Estimates for ideal, clean interfaces

## Sb(0001)/Al-terminated Nb2AlC(0001)
estimated r²SCAN+rVV10 results
remark: this method has passed no lab check, and failed one on pairs that react
ideal work of separation: 1.12 J/m^2

## Sr2Nb2O7(010) on top of Sc2Te3(001)
estimated r²SCAN+rVV10 results
ideal work of separation: 0.7 J/m^2

## PdSi(101) on top of Ta2Ni(110)
estimated r²SCAN+rVV10 results
ideal work of separation: 4.12 J/m^2

## ZrSi(111) on top of As(0001)
estimated r²SCAN+rVV10 results
ideal work of separation: 1.04 J/m^2